# Neural-network predictions for possibly hypothetical materials (not simulated directly)

amorphous 58SnO2–28WO3–14GeO2 (mol%) was studied in ML-r2SCAN+rVV10 (remark: a learned potential made the glass), where its elastic modulus equals 81 GPa.
Within ML-r2SCAN+rVV10, a-Sb29B16Te55 (remark: a learned potential made the glass) is found to have an elastic modulus of 21.9 GPa.
a-As35Sb30Se28Te7 was studied in ML-r2SCAN+rVV10 (remark: a learned potential made the glass), where its elastic modulus equals 22.9 GPa.
Within ML-r2SCAN+rVV10, a-As12P2Se86 (remark: a learned potential made the glass) is found to have an elastic modulus of 12.3 GPa.
amorphous Sn56Al38Zn6 oxide was studied in ML-r2SCAN+rVV10 (remark: a learned potential made the glass), where its elastic modulus equals 143 GPa.
a-Fe43B41Mo16 was studied in ML-r2SCAN meta-GGA (remark: a learned potential made the glass; the modulus is about 15% above a fully relaxed glass's), where its elastic modulus equals 228 GPa.
Within ML-r2SCAN+rVV10, amorphous Si92Ni8 oxynitride with 42% N (remark: a learned potential made the glass) is found to have an elastic modulus of 143 GPa.
amorphous 39.1Al2O3–34.8TiO2–20.3MgO–5.8La2O3 (mol%) was studied in ML-r2SCAN+rVV10 (remark: a learned potential made the glass), where its elastic modulus equals 128 GPa.
Within ML-r2SCAN+rVV10, amorphous Si57La28Ni10B5 oxynitride with 28% N (remark: a learned potential made the glass) is found to have an elastic modulus of 92 GPa.
Ti37Zr30Ca33 metallic glass was studied in ML-r2SCAN meta-GGA (remark: a learned potential made the glass; the modulus is about 15% above a fully relaxed glass's), where its elastic modulus equals 36.2 GPa.
Co85B10Ni5 metallic glass was studied in ML-r2SCAN meta-GGA (remark: a learned potential made the glass; the modulus is about 15% above a fully relaxed glass's), where its elastic modulus equals 159 GPa.
Within ML-r2SCAN+rVV10, amorphous Y56Zr44 oxide (remark: a learned potential made the glass) is found to have an elastic modulus of 125 GPa.
Within ML-r2SCAN+rVV10, amorphous 61.1SnO2–28.5In2O3–10.4Ga2O3 (mol%) (remark: a learned potential made the glass) is found to have an elastic modulus of 119 GPa.
Within ML-r2SCAN+rVV10, a-Si13Ga13Se58Te16 (remark: a learned potential made the glass) is found to have an elastic modulus of 17.9 GPa.
Within ML-r2SCAN+rVV10, a-Nb0.38Hf0.35Te0.27O1.789N0.267 (remark: a learned potential made the glass) is found to have an elastic modulus of 92 GPa.
amorphous 49.3Ta2O5–34.3HfO2–16.4TiO2 (mol%) was studied in ML-r2SCAN+rVV10 (remark: a learned potential made the glass), where its elastic modulus equals 103 GPa.